Compound & Symmetry & System & Functional & Remark & Result \\
\hline
Fe3 Ga1 Li4 O8 & P-4m2, No. 115 & neutral V(O) defect, O-rich & ML-r2SCAN+U & - & defect formation enthalpy ΔH_f 4.28 eV \\
PrEr3S6 & P21/m & (100) surface, from the bulk band edges & ML-HSE06 & 4f levels left out & VBM depth below vacuum 5.64 eV \\